Approximate values from a learned model for possibly hypothetical materials (not first-principles results):

With ML-r²SCAN+rVV10 with HSE06 band edges, we obtain for the Hf(10-10)/monolayer WSe<sub>2</sub> contact (remark: this method failed a lab check) an electron barrier of 0.8 eV.
With ML-r²SCAN, we obtain for MoWO<sub>6</sub> (space group R-3, rhombohedral) an electronic permittivity of 7.5.
Calculations on In0.375Ga0.625As/In0.5Al0.5As0.375P0.625 on In0.75Al0.25P(001) with ML-HSE06 + SOC (remark: this method failed a lab check) yield a hole barrier from the first layer into the second of 0.6 eV.
With ML-r²SCAN with HSE06 band edges, we obtain for an ErAu/3C-SiC(110) Schottky junction (remark: this method failed a lab check; 4f levels left out) an electron barrier of 0.7 eV.